Machine-learning estimates, not calculations

Calculations on Fm-3m Ag(110) on P21/m NbSe3(001) with surrogate r2SCAN+rVV10 yield an ideal work of separation of 1.09 J/m². Calculations on a η′-Cu6Sn5(110)/fcc Cu(111) junction with surrogate r2SCAN+rVV10 yield an ideal work of separation of 2.28 J/m². With surrogate r2SCAN+rVV10, we obtain for P63/mcm Hf5Ge3(0001) on I4/mmm TaNi2(110) an ideal work of separation of 4.08 J/m². With surrogate r2SCAN+rVV10, we obtain for a cubic YSe(100)/monoclinic Ni3Sn4(100) junction an ideal work of separation of 1.94 J/m². With surrogate r2SCAN+rVV10, we obtain for a PbFCl-type BaHBr(001)/cubic PbTiO3(100) junction an ideal work of separation of 0.39 J/m². Calculations on a cubic Ca3SnO(100)/rhombohedral KPrTe2(10-14) junction with surrogate r2SCAN+rVV10 yield an ideal work of separation of 0.9 J/m². With surrogate r2SCAN+rVV10, we obtain for a tetragonal Zr3Te(100)/cubic Si(110) junction (remark: this method failed a lab check: work of separation) an ideal work of separation of 3.14 J/m². Calculations on Im-3m Na(110) on P4132 Ta3Al2C(110) with surrogate r2SCAN+rVV10 yield an ideal work of separation of 1.36 J/m². With surrogate r2SCAN+rVV10, we obtain for a WC-type MoP(10-11)/rhombohedral MoS2(0001) junction (remark: this method failed a lab check: work of separation) an ideal work of separation of 1 J/m². Calculations on a rhombohedral Pt2Te3(0001)/B2 ErMg(111) junction with surrogate r2SCAN+rVV10 yield an ideal work of separation of 2.33 J/m². Calculations on a rhombohedral BaTiF6(11-20)/rhombohedral Ga2O3(0001) junction with surrogate r2SCAN+rVV10 yield an ideal work of separation of 0.47 J/m². Calculations on a L12 Ni3Si(110)/orthorhombic SrN6(011) junction with surrogate r2SCAN+rVV10 (remark: this method failed a lab check: work of separation) yield an ideal work of separation of 1.16 J/m². With surrogate r2SCAN+rVV10, we obtain for a hexagonal ScB2(11-20)/cubic LuRh2(111) junction an ideal work of separation of 4.29 J/m². Calculations on an orthorhombic FeSe2(010)/tetragonal SnO2(101) junction with surrogate r2SCAN+rVV10 yield an ideal work of separation of 1.35 J/m². Calculations on P63/mmc Tc(0001) on R-3m LaSb5O12(10-14) with surrogate r2SCAN+rVV10 (remark: this method failed a lab check: work of separation) yield an ideal work of separation of 2.24 J/m². Calculations on the baddeleyite-type ZrO2(−111)/Pb(001) interface with surrogate r2SCAN+rVV10 (remark: this method failed a lab check: a work of adhesion's change between two substrates) yield an ideal work of separation of 0.45 J/m².